{"compound": "AsC2Fe5GeY", "space_group": "Cmcm", "method": "ML-r2SCAN", "remark": "probably metallic, and in good metals electrons carry most of the heat", "κL,min [W/(m K)]": 1.26}
{"compound": "GaNi2SbZr2", "space_group": "I-42d", "method": "ML-r2SCAN shifted to the HSE06 gap", "n(589 nm)": 4.68}